The numbers that follow are not calculations or measurements: all are machine-learned estimates of what the specified method would give. Some random noise has been added.

Result for the Mo_i defect directly beside one S atom in an interstitial position in 4H-SiC, surrogate HSE06 level, pair binding energy (neutral charge states, negative if unbound): 2.9 eV.
Note on the first-neighbour pair formed by the H_i defect and one Ti atom in place of a host Si atom in Si: pair binding strength (energy by which the neutral pair lies below its separate neutral constituents) with surrogate HSE06 is 1.7 eV.
Going by surrogate HSE06, the pair binding energy (energy of the isolated neutral defects minus that of the neutral pair) for an extra Na atom between lattice sites immediately neighbouring Br occupying one Sb site in zinc-blende GaSb should be 0.28 eV.
Our surrogate r2SCAN+rVV10 estimate of the impurity-modified work of separation for an overlayer of Ru(0001) on Ta2O5(100) (B-type pentoxide structure) with 12.5 atoms/nm² of N at the buried interface (remark: this method failed a lab check: a work of adhesion's change between two substrates) is 0.4 J/m2.
Q: What is the surrogate HSE06 pair binding energy (energy of the isolated neutral defects minus that of the neutral pair) for the nearest-neighbour configuration of Te on a host lattice site and the Nb_i defect in silicon? A: about 0.5 eV.
According to surrogate HSE06, the defect-defect binding energy for H substituting for Mo paired with an extra Al atom on the monolayer at nearest-neighbour distance in monolayer MoTe2 (remark: all defects neutral) equals 3.15 eV.
We consider 4H-SiC with Bi occupying one C site sitting right next to substitutional S on the C site, for which the surrogate HSE06 association energy (energy released on pairing, with all species neutral) is about 0.2 eV.
For the relaxed interfacial work of separation of the interface between In(101) and Ta-ended aluminium diboride-type TaB2(0001) containing 5.4e14 S atoms per square centimetre (remark: not checked against measurements), surrogate r2SCAN yields 0.6 J/m2.
Using surrogate r2SCAN+rVV10, we find that the interfacial work of separation for an interface holding P at 9.8 atoms per nm² between W(110) and TaN(110) (rock salt structure) (remark: this method has passed no lab check, and failed one on pairs that react) is 3.2 J/m2.
Q: What is the surrogate r2SCAN bulk-to-interface transfer energy (dopant energy at the best interface site minus that in the semiconductor) for the WB2/Si(111) interface with B at a site normally held by Si (remark: an idealized interface)? A: -0.2 eV.
For the dopant segregation energy of one Zr atom in an interstitial position at the plane of contact between NbGe2 and SiGe(110) (remark: an idealized interface), surrogate r2SCAN yields -3.5 eV.
The surrogate r2SCAN number for the segregation energy (energy change on moving the dopant from inside the semiconductor to its most stable interface site) of an interstitial H atom in the interfacial region of amorphous ScTaO4/Si(001) (remark: an idealized interface; a learned potential made the glass) is -1.0 eV.
The surrogate HSE06 number for the pairing energy (isolated neutral defects minus neutral pair, positive if bound) of the nearest-neighbour configuration of Ba occupying one B site and the Ge-on-B substitution in BN (P63/mmc) is 4.5 eV.
The surrogate HSE06 number for the binding energy (separated minus paired, all defects neutral) of Ca at a site normally held by Si adjacent to Ni substituting for Si in SiGe, ordered as zinc blende (the real alloy is random) is 0.3 eV.
The surrogate r2SCAN functional places the relaxed work of separation (impurity left on the energetically preferred surface) for the Bi(0001)/Ti2N(101) (anti-rutile structure) boundary decorated with 9.7 atoms/nm² of B (remark: not checked against measurements) at 0.55 J/m².
The short answer is that the surrogate HSE06 neutral-pair binding energy for the As_Si substitutional defect immediately neighbouring the Ni_i defect in zircon, ZrSiO4 is 1.3 eV.
